## cubic La2Pt2S7 (lanthanum platinum sulfide) in No. 227
ML-DFT (r2SCAN) results
highest zone-center longitudinal optical phonon frequency: 350 cm^-1

## trigonal RaZnO2 (radium zinc oxide) in No. 152
ML-DFT (r2SCAN) results
highest zone-center longitudinal optical phonon frequency: 615 cm^-1

## tetragonal Ag4GeO4 (silver orthogermanate) in No. 86
ML-DFT (r2SCAN) results
highest zone-center longitudinal optical phonon frequency: 756 cm^-1

## triclinic Au2Hf2O7 (gold hafnium oxide) in No. 2
ML-DFT (r2SCAN) results
highest zone-center longitudinal optical phonon frequency: 804 cm^-1

## LiGa3Sb2S2 in P-4m2
ML-r2SCAN+rVV10 results
highest zone-center longitudinal optical phonon frequency: 388 cm^-1

## monoclinic AcHSe in No. 14
ML-DFT (r2SCAN) results
highest zone-center longitudinal optical phonon frequency: 1110 cm^-1

## orthorhombic Nd2Sr2O5 (neodymium strontium oxide) in No. 55
ML-DFT (r2SCAN) results
highest zone-center longitudinal optical phonon frequency: 580 cm^-1

## trigonal GeBN2Cl in No. 143
ML-r2SCAN+rVV10 results
highest zone-center longitudinal optical phonon frequency: 1573 cm^-1